ML-r2SCAN shifted to the HSE06 gap + SOC gives BiY₂AlS₆ (C2/c) a birefringence at long wavelengths of 0.11.
ML-r2SCAN+U predicts that Ba₅Mn₅Sb₄As₆O₄₀ (C2/c) has a vibrational free energy (100 K) of 71 meV/atom.
ML-r2SCAN+U predicts that Ra₂CoIrO₆ (C2/m) has a Debye temperature of the mean phonon frequency of 555 K.
ML-r²SCAN predicts that La₃Rh₂In₂ (C2/m) has a bulk over shear modulus of 2.7.
ML-r²SCAN gives Pt2HfGa (P63/mmc) a states at Fermi level of 0.39 per eV per atom.
ML-r²SCAN gives Y₃Sc₆Al₈Ni₄ (Immm) a reflectance (650 nm) of 56 %.
ML-r2SCAN+U gives Ni₂CuTi₃(PO₄)₆ (R3) a hole mass (along c) of 17 m_e.
ML-HSE06 predicts that a F-on-S substitution in HfOS (P2₁3) (remark: further charges may be stable) has a transition level below conduction band (+1/0) of 0.1 eV.
ML-r²SCAN gives Pd4Sn3 (I4/mmm) an elastic constant (C66) of 47 GPa.
ML-r²SCAN predicts that LaZr₂Ga₂ (P4/nmm) has an interband ε2 (1.5 eV) of 21.
ML-r²SCAN predicts that Fr2TbYO4 (I213) has a formation energy with spin-orbit coupling of -2.9 eV/atom.
ML-r²SCAN predicts that CrRh7 (Fm-3m) has a size of the spin polarisation at Fermi level of 2 %.